Am6CdPb2O12 (C2/m) was studied in ML-DFT-r2SCAN, where its compression modulus equals 106 GPa.
Cu(111) in contact with N-ended Ti3AlN(111) was studied in ML-r2SCAN+rVV10 (remark: this method failed a lab check), where its reversible work per unit area to separate the interface into two free surfaces equals 3.08 J m-2.
Zr migration by the vacancy mechanism in Mg2ZrSe4 (Cmmm) (charge: 1, path: the easiest) was studied in ML-r2SCAN+rVV10 on a learned potential's paths, where its diffusion energy barrier equals 1.50 eV.
O at the As position in AsKTe3Zn (P21/m, #11) was studied in ML-r2SCAN with HSE06 band edges (remark: further charges may be stable), where its ε(0/-) − Ev equals 0.34 eV.
Within ML-r2SCAN and r2SCAN+rVV10, Cl5Li7N2Na2Zn (Pnma, #62) is found to have a high-frequency dielectric constant of 3.06.
Within ML-r2SCAN+rVV10, a-Zn19Se41S40 (remark: a learned potential made the glass) is found to have a density (d) of 3.56 g/cm^3.
Within ML-r2SCAN+rVV10, cesium magnesium bromide (P63/mmc, #194) is found to have an enthalpy of formation of -1.91 eV atom⁻¹.
amorphous 47WO3-28ZnO-20HfO2-5SiO2 (mol%) was studied in ML-DFT-r2SCAN (remark: a learned potential made the glass), where its zero-frequency dielectric constant equals 11.5.
The (001) surface of MnBO3 (P21/m) was studied in ML-r2SCAN+U, where its VBM depth below vacuum equals 7.00 eV.
Within ML-DFT-r2SCAN, a-Co51Si33P16 (remark: a learned potential made the glass) is found to have an E_form of -0.25 eV atom⁻¹.
amorphous Ga0.8Ta0.2O1.7 on Ge was studied in ML-r2SCAN with hybrid band edges (remark: a learned potential made the glass; this method failed a lab check), where its conduction band offset (Ga0.8Ta0.2O1.7 relative to Ge) equals 1.05 eV.
Within ML-r2SCAN+rVV10, Ce2ZnBi4 (I4/mmm) is found to have a predicted electronic band gap of 0.00 eV.
Within ML-DFT-r2SCAN, the (001) facet of zinc nickel sulfide Zn4NiS5 (C2, #5) is found to have a VBM depth below vacuum of 5.72 eV.
Within ML-HSE06+SOC, the interface of GaAs1−xSbx (x = 0.1875) with GaAs1−xPx (x = 0.9375) on InP(001) (remark: this method failed a lab check) is found to have a conduction band offset (GaAs0.0625P0.9375 relative to GaAs0.8125Sb0.1875) of 0.13 eV.
the MgGeAs2(110)/CaAgP(10-10) heterojunction was studied in ML-r2SCAN+rVV10 with HSE06 band edges, where its valence band offset (MgGeAs2 relative to CaAgP) equals -0.92 eV.
the Y-Mg-Ru compound YMg3Ru (Pnma, #62) was studied in ML-r2SCAN+rVV10, where its enthalpy of formation equals -0.13 eV atom⁻¹.